Machine-learning estimates for materials that may not exist (not simulated directly)

ML-r2SCAN+rVV10 with HSE06 band edges gives Pna21 BeSiN2(100) on I4/mmm K2HgO2(001), fit 2 a hole barrier from the film into the substrate of -0.41 eV.

ML-r2SCAN+rVV10 with HSE06 band edges gives AlGaAs2 (100) (P-4m2) [zincblende (110)] with a Li3Sb (100) (Fm-3m) overlayer a hole barrier from the film into the substrate of 0.77 eV.